Machine-learning estimates, not calculations

Task: estimate the estimated r²SCAN+rVV10 result for hexagonal AlB₂(0001) grown on cubic YbHg(100).
Answer: work of separation 3.4 J/m²

Q: What does estimated r²SCAN+rVV10 give for cubic MgAu(111) grown on B₂₇-TiB(101)?
A: The work of separation is 3.2 J/m².

Task: estimate the estimated r²SCAN+rVV10 result for P4/mmm K2PtCl4(201) on C2/c Nb2O5(111).
Answer: work of separation 0.4 J/m²

Task: estimate the estimated r²SCAN+rVV10 result for orthorhombic Ir₂Si(100) grown on β-In₂S₃(001) (remark: this method failed a lab check: work of separation).
Answer: work of separation 1.9 J/m²

Q: What does estimated r²SCAN+rVV10 give for P63/mmc InGaO3(10-12) on I-42d CdSiAs2(110)?
A: The work of separation is 1.5 J/m².

Task: estimate the estimated r²SCAN+rVV10 result for Cc Cu2SiS3(010) on Immm RbO(001).
Answer: work of separation 0.3 J/m²

Task: estimate the estimated r²SCAN+rVV10 result for orthorhombic ScGe(010) grown on hexagonal Ti(0001).
Answer: work of separation 2.8 J/m²

Q: What does estimated r²SCAN+rVV10 give for hexagonal AuSn(101̄1) grown on cubic YZn(110)?
A: The work of separation is 2.5 J/m².